Q: What does ML-r2SCAN give for tetragonal AcThCF in P4/nmm, tetragonal?
A: The imaginary dielectric function ε2 (interband only) at 5 eV is 4.80.

Task: estimate the ML-r2SCAN+rVV10 result for Sn-terminated CaSnO3 (010) with a CuAu (101) overlayer (remark: this method failed a lab check).
Answer: equilibrium wetting angle θeq 89 deg